compound & symmetry & case & theory & remark & result \\
\hline
Fe(110) on LaInO3(100) (orthorhombic perovskite structure) & - & - & ML-r2SCAN+rVV10 with HSE06 band edges & - & barrier height Φ$_{Bn}$ 1.01 eV \\
AcCsFeO$_{3}$ & Cmcm & - & ML-r2SCAN+rVV10 & - & effective mass of a hole (m*$_{h}$) 4.8 m_0 \\
bilayer of V$_{3}$SeI$_{7}$ & - & - & ML-r2SCAN+rVV10 & this method failed a lab check & separation energy per unit area 0.234 J/m^2 \\
Br$_{6}$CsK$_{2}$Pu & P2$_{1}$/c & - & ML-r2SCAN+U & - & estimated band gap E$_{g}$ 2.11 eV \\
a-Sn$_{0.35}$Ge$_{0.36}$In$_{0.29}$O$_{1.86}$ & - & - & ML-r2SCAN+rVV10 & a learned potential made the glass & formation energy -1.74 eV per atom \\
Tl2TiOSe2 & P21/c & - & ML-r2SCAN+rVV10 & - & estimated band gap E$_{g}$ 1.54 eV \\
AlGa$_{3}$N$_{4}$ (010) [wurtzite (11-20)] contacted by AlB2-type YSi$_{2}$ (11$\bar{2}$0) & - & - & ML-r2SCAN+rVV10 with HSE06 band edges & this method failed a lab check & barrier height Φ$_{Bn}$ 1.20 eV \\
amorphous zinc zirconium oxynitride (Zr/(Zn+Zr) = 0.49, N/(N+O) = 0.46) & - & - & ML-r2SCAN with HSE06's shift & a learned potential made the glass; this method failed a lab check & estimated optical band gap E$_{g}$ from the Tauc plot 2.95 eV \\
La3SrSc2 & P-3m1 & - & ML-r²SCAN & - & plasma energy 2.20 eV \\
(Dy,Li)O$_{x}$-inserted amorphous SiO$_{2}$/HfO$_{2}$ (inserted cations: 75% Dy, 25% Li) & - & - & ML-r²SCAN & a learned potential made the glass; this method failed a lab check; the HfO2 is largely crystalline & shift in threshold voltage -0.568 V \\
Ag$_{3}$BBi$_{2}$O$_{24}$S$_{6}$ & P4/ncc & neutral point defect Va$_{\mathrm{O}}$, oxygen chemical potential at its upper limit & ML-r2SCAN+U & - & formation enthalpy 2.15 eV \\
LiOH (001) on monoclinic Ga$_{2}$O$_{3}$ (100) & - & - & ML-r2SCAN+rVV10 & this method failed a lab check & work of separation per unit area 0.52 J/m^2 \\